Rough figures, taken from calculations and perturbed at random.

In the approximate r2SCAN (VASP, relaxed) description of the a-Ti₀.₃₃Si₀.₆₇/Si interface (sample 3) with C in a cavity of the amorphous film (site 1, no adjacent atoms), the n-SBH change is about -0.17 eV.
Estimated pairing energy (positive = bound) for neutral defects for substitutional N next to substitutional Pt (NSi–PtSi) in diamond cubic Si (approximate HSE06 hybrid DFT): 1.27 eV.
Next is 1L-ZrSe₂/1L-GaSe (remark: this method failed a lab check: barrier for holes), where approximate r2SCAN+rVV10 with HSE06 band edges puts the valence-band offset (GaSe minus ZrSe₂) at about -0.4 eV.
If you need the metastable Ec − ε(0/1-) for a Ge-on-La substitution next to a Hf-on-La substitution (GeLa–HfLa) in hexagonal La₂O₃ (P-3m1) (remark: the host may rearrange around Ge_La–Hf_La(0)), approximate HSE06 hybrid DFT gives 0.97 eV.
Based on approximate dielectric-dependent hybrid+SOC, the conduction-band offset (β-Al₁.₂₅Ga₀.₇₅O₃ minus β-Al₁.₅In₀.₂₅Ga₀.₂₅O₃) for the β-Al₁.₅In₀.₂₅Ga₀.₂₅O₃/β-Al₁.₂₅Ga₀.₇₅O₃ interface, strained to β-Al₁.₂₅Ga₀.₇₅O₃ (−201) is estimated at 0.10 eV.
The value we adopt for the approximate r2SCAN meta-GGA conduction-band offset (In₀.₅Ga₀.₅As minus InP) of the In₀.₅Ga₀.₅As/InP(001) interface is -0.46 eV.
The predicted n-SBH change for Al_Si at the a-Ti₀.₅₀Si₀.₅₀/Si contact (plane 2, site 1, 4 Si neighbours, sample 14), using approximate r2SCAN (VASP, relaxed), is about 0.14 eV.
Approximate r2SCAN meta-GGA | vacancy-assisted diffusion of substitutional Co on Rh sites in Rh (Fm-3m, fcc) | diffusion activation energy | about 3.53 eV
The approximate HSE06 hybrid DFT value of the metastable ε(0/1-) − Ev for a C-on-Si substitution next to interstitial O (C_Si–Oᵢ) in β-Si₃N₄ (P6₃/m) (remark: C_Si–O_i(0) can rearrange into a lower defect; C_Si–O_i can rearrange into a lower defect) is 3.19 eV.
